Surrogate-model predictions

Compound & Method & Remark & Work of interfacial separation [J/m^2] \\
\hline
hexagonal NbN(10-12)/Ba3In2O6(001) & ML-predicted r2SCAN+rVV10 & this method failed a lab check: work of separation & 2.36 \\
I4/mcm Ta2Ni(110) on Fm-3m LiCl(100) & ML-predicted r2SCAN+rVV10 & this method failed a lab check: work of separation & 0.88 \\
LaOF(001)/SmSF(001) & ML-predicted r2SCAN+rVV10 & - & 1.49 \\
cubic CdS(110)/CaMg2Bi2(0001) & ML-predicted r2SCAN+rVV10 & - & 0.87 \\
Fm-3m ZrN(100) on R-3m KErTe2(10-14) & ML-predicted r2SCAN+rVV10 & this method failed a lab check: work of separation & 1 \\
Fm-3m ScB12(110) on P-4m2 CdZnTe2(100) [zincblende (110)] & ML-predicted r2SCAN+rVV10 & this method failed a lab check: work of separation & 1.34 \\
Cmc21 Sr2Nb2O7(010) on R-3m SmSI(0001) & ML-predicted r2SCAN+rVV10 & - & 0.27 \\
TiN(100)/Pd3S(001) & ML-predicted r2SCAN+rVV10 & - & 1.77 \\
Pd(100)/NdZn(111) & ML-predicted r2SCAN+rVV10 & - & 4.08 \\
P-6m2 MoC(10-10) on Pnma LaLuO3(001) & ML-predicted r2SCAN+rVV10 & this method failed a lab check: work of separation & 1.82 \\
Pm-3m TmIn3(100) on Cmcm CaPtO3(001) & ML-predicted r2SCAN+rVV10 & this method failed a lab check: work of separation & 3.09 \\
TiAl(101)/BaSe3(100) & ML-predicted r2SCAN+rVV10 & this method failed a lab check: work of separation & 2.52 \\
Fm-3m ThSe(100) on P-421m BaTe3(001) & ML-predicted r2SCAN+rVV10 & this method failed a lab check: work of separation & 1.12 \\
Nb4O5(201)/TaGe2(0001) & ML-predicted r2SCAN+rVV10 & - & 1.9 \\
MgAu(110)/BiO2(111) & ML-predicted r2SCAN+rVV10 & this method failed a lab check: work of separation & 3.94 \\
Dy(0001)/CaZn2As2(0001) & ML-predicted r2SCAN+rVV10 & this method failed a lab check: work of separation & 2.1 \\